Compound & Symmetry & Theory & ε2^inter(1 eV) \\
\hline
tetragonal CoLi2CuN (cobalt lithium copper nitride) & P4/mmm, no. 123 & ML-DFT-r2SCAN & 21.3 \\
orthorhombic MnAl4 intermetallic & Immm, no. 71 & ML-DFT-r2SCAN & 36.5 \\
orthorhombic Mg9Ti27N13O20 & Pnma, no. 62 & ML-DFT-r2SCAN & 26.3 \\
tetragonal V4CoIr5 intermetallic & P4/mmm, no. 123 & ML-DFT-r2SCAN & 35.9 \\
tetragonal Ta2VSiPt & I4/mmm, no. 139 & ML-DFT-r2SCAN & 40.9 \\
tetragonal TiNbNiIr intermetallic & I-4m2, no. 119 & ML-DFT-r2SCAN & 47.2 \\
monoclinic ZnAg4Ge3Pd12 & Pm, no. 6 & ML-DFT-r2SCAN & 36.8 \\
tetragonal La2SrAg intermetallic & P4/mmm, no. 123 & ML-DFT-r2SCAN & 33.7 \\